Machine-learning estimates, not calculations

wurtzite gallium nitride, Re–vacancy pair moving on the Ga sublattice, +1 charge state
functional: ML-r²SCAN
migration barrier: 2.98 eV

wurtzite ZnO [P63mc], In on Zn's site next to interstitial Cl
functional: estimated HSE06
binding energy Eb (In(Zn)^1+ + Cl(i)^1+ ⇌ (In(Zn)–Cl(i))^2+, > 0 is attractive): -0.57 eV

HfZrO4 [Pc], Mg on Hf's site next to P on Zr's site, an ordered alloy
functional: estimated HSE06
binding energy Eb (Mg(Hf)^2- + P(Zr)^1+ ⇌ (Mg(Hf)–P(Zr))^1-, > 0 is attractive): 0.73 eV

β-Ga2O3 [C2/m], Sb on Ga's site next to interstitial N
functional: surrogate HSE06
remark: shallow levels aren't counted
transition level (1-/1+) above Ev: 3.79 eV

beta-silicon nitride, complex of Hf on the Si site and Ta on the Si site
functional: ML-HSE06
binding energy Eb (neutral defects, > 0 is attractive): 0.54 eV

2H-WS2 [P63/mmc], Mg on W's site next to Mo on W's site
functional: ML-HSE06
remark: shallow levels aren't counted
triple acceptor level (3-/2-) above Ev: 1.03 eV

IGZO (InGaZnO4) [P2/m], complex of Lu on the Zn site and W on the Ga site, compositionally ordered alloy
functional: ML-estimated HSE06
remark: shallow levels aren't counted
triple donor level (2+/3+) above Ev: 2.24 eV

zinc-blende ZnS, interstitial Cu diffusion, +2 charge state
functional: ML-predicted r²SCAN
migration barrier: 0.48 eV

α-quartz silica, complex of Cd on the Si site and Hf on the Si site
functional: ML-predicted HSE06
binding energy Eb (Cd(Si)^1- + Hf(Si)^0 ⇌ (Cd(Si)–Hf(Si))^1-, > 0 is attractive): 0.34 eV

diamond cubic silicon, complex of Ag at a substitutional site and B at a substitutional site
functional: estimated HSE06
binding energy Eb (Ag(Si)^1+ + B(Si)^1- ⇌ (Ag(Si)–B(Si))^0, > 0 is attractive): 0.64 eV

antiferrodistortive strontium titanate, complex of Ge on the Sr site and Hf on the Sr site
functional: ML-HSE06
remark: shallow levels aren't counted
acceptor ionization energy (1-/0): 3.32 eV

polar orthorhombic hafnium oxide, interstitial Ti diffusion, neutral
functional: ML-r²SCAN
migration barrier: 2.36 eV

corundum (alumina), complex of P on the O site and Sn on the Al site
functional: surrogate HSE06
remark: shallow levels aren't counted
transition level (3+/4+) above Ev: 1.45 eV

zircon-type ZrSiO4, complex of Ge on the Si site and Sc on the Si site
functional: estimated HSE06
binding energy Eb (Ge(Si)^2- + Sc(Si)^1- ⇌ (Ge(Si)–Sc(Si))^3-, > 0 is attractive): -0.35 eV

4H-silicon carbide, complex of a Si antisite on the C site and Zn on the C site
functional: estimated HSE06
binding energy Eb (Si(C)^0 + Zn(C)^0 ⇌ (Si(C)–Zn(C))^0, > 0 is attractive): 0.85 eV

rutile tin dioxide, complex of interstitial Cl and interstitial N
functional: estimated HSE06
binding energy Eb (Cl(i)^1+ + N(i)^2+ ⇌ (Cl(i)–N(i))^3+, > 0 is attractive): -0.39 eV

2H-molybdenum disulfide, complex of interstitial H and interstitial Na
functional: ML-HSE06
remark: shallow levels aren't counted
transition level (0/2+) below Ec: 0.95 eV

GaAs [F-43m], Ta migration by the interstitial mechanism, zinc-blende, charge +3
functional: estimated r²SCAN
migration barrier: 1.76 eV

cubic diamond (carbon), complex of As at a substitutional site and interstitial Cr
functional: ML-HSE06
binding energy Eb (As(C)^1+ + Cr(i)^1- ⇌ (As(C)–Cr(i))^0, > 0 is attractive): 2.74 eV

monoclinic zirconia, complex of interstitial C and interstitial K
functional: ML-estimated HSE06
binding energy Eb (C(i)^1+ + K(i)^1+ ⇌ (C(i)–K(i))^2+, > 0 is attractive): 0.06 eV

hafnon (hafnium silicate), complex of Ga on the Hf site and Mg on the Si site
functional: estimated HSE06
binding energy Eb (Ga(Hf)^0 + Mg(Si)^1+ ⇌ (Ga(Hf)–Mg(Si))^1+, > 0 is attractive): 1.36 eV

rock-salt titanium carbide, In–vacancy pair moving on the C sublattice
functional: surrogate r²SCAN
migration barrier: 5.75 eV

magnesium oxide (MgO) [Fm-3m], complex of Li on the Mg site and N on the O site
functional: surrogate HSE06
binding energy Eb (Li(Mg)^1- + N(O)^0 ⇌ (Li(Mg)–N(O))^1-, > 0 is attractive): 0.19 eV

cubic BAs [F-43m], Al on B's site next to a vacancy of B
functional: estimated HSE06
binding energy Eb (Al(B)^0 + V(B)^2- ⇌ (Al(B)–V(B))^2-, > 0 is attractive): 0.51 eV

bixbyite indium oxide, Te–vacancy pair moving on the O sublattice, neutral
functional: ML-estimated r²SCAN
migration barrier: 3.14 eV

zinc-blende cadmium telluride, Zr–vacancy pair moving on the Cd sublattice, -2 charge state
functional: surrogate r²SCAN
migration barrier: 1.36 eV

rutile germanium dioxide, interstitial Co diffusion, +2 charge state
functional: ML-HSE06
migration barrier: 0.66 eV

rhombohedral LaAlO3 [R-3c], Sb on La's site next to Ti on La's site
functional: ML-HSE06
binding energy Eb (Sb(La)^2- + Ti(La)^0 ⇌ (Sb(La)–Ti(La))^2-, > 0 is attractive): 0.55 eV

zinc-blende InP [F-43m], Be on In's site next to Si on P's site
functional: estimated HSE06
binding energy Eb (neutral defects, > 0 is attractive): 0.35 eV

anatase titanium dioxide, interstitial As diffusion, +1 charge state
functional: estimated r²SCAN
migration barrier: 1.29 eV

zinc-blende Si0.5Ge0.5 [F-43m], complex of Sn on the Si site and interstitial vanadium, compositionally ordered alloy
functional: surrogate HSE06
binding energy Eb (Sn(Si)^0 + vanadium(i)^2+ ⇌ (Sn(Si)–vanadium(i))^2+, > 0 is attractive): 0.12 eV

wurtzite aluminum nitride [P6_3mc], complex of Li on the Al site and interstitial K
functional: ML-predicted HSE06
binding energy Eb (Li(Al)^2- + K(i)^1+ ⇌ (Li(Al)–K(i))^1-, > 0 is attractive): 1.93 eV